Predictions of a model fitted to DFT for possibly hypothetical materials

[ML-DFT (PBEsol)] Pt3La7 in P63mc, (10-13) surface plane: work function φ = 2.9 eV
[ML-r2SCAN+rVV10 with HSE06 band edges] BiOI monolayer supported on Sb(0001) (remark: this method failed a lab check): n-SBH = -0.3 eV
[ML-r2SCAN+rVV10 with HSE06 band edges] Y2MoO6(100) [C2/c]/ZnSnF6(01-12) [R-3]: barrier height for holes going from the film to the substrate = 3.4 eV
[ML-r2SCAN with HSE06's shift] melt-quenched amorphous ZrAlON (35.7 at.% Zr, 2.3 at.% Al, 36.6 at.% O and 25.4 at.% N) (remark: a learned potential made the glass; this method failed a lab check): estimated Tauc gap = 3.2 eV
[ML-r2SCAN+rVV10] C16H16MgN6O8 in P-1: electron band mass = 8 mₑ
[an ML model of the study of a defect (r2SCAN, against HSE06's band edges)] fergusonite NbGdO4, interstitial H atom (remark: further charges may be stable): defect formation energy at mid-gap under the most favorable growth conditions = 0.7 eV
[ML-r2SCAN meta-GGA] AgBeGaF6 in C2/c (remark: without LO-TO splitting): top zone-centre optical mode = 775 cm^-1
[ML-r2SCAN+rVV10] PrNaTe2 in Fd-3m: mean κ_lat at room temperature with no phonon–isotope scattering (r2SCAN phonon BTE) = 2.0 W/(m K)